Estimated by a model fitted to DFT

Mo$_3$Al$_2$C(100) [P4$_1$32]/Sr$_2$Nb$_5$O$_9$(001) [P4/mmm] by ML-predicted r²SCAN+rVV10 => work of separation 2.44 J/m²
Fm-3m Rh(100) on Fd-3m PrPt2(110) by ML-predicted r²SCAN+rVV10 => work of separation 4.21 J/m²
NbN(10$\bar{1}$0) [P$\bar{6}$m2]/TiAl(001) [P4/mmm] by ML-predicted r²SCAN+rVV10 => work of separation 5.62 J/m²
Im-3m Na(111) on P-4m2 AlGaAs2(100) [zincblende (110)] by ML-predicted r²SCAN+rVV10 (remark: this method failed a lab check: work of separation) => work of separation 0.86 J/m²
Pm-3m HoHg(111) on Pm-3m TiIr3(111) by ML-predicted r²SCAN+rVV10 => work of separation 3.55 J/m²
Pnma NdRhO3(001) on P-3m1 La2O2S(01-11) by ML-predicted r²SCAN+rVV10 => work of separation 1.32 J/m²
Fm-3m Cu(100) on Fm-3m CdF2(111) by ML-predicted r²SCAN+rVV10 (remark: this method failed a lab check: work of separation) => work of separation 0.83 J/m²
BaO(100) [Fm$\bar{3}$m]/AgScSe$_2$(10$\bar{1}$2) [P$\bar{3}$m1] by ML-predicted r²SCAN+rVV10 => work of separation 0.88 J/m²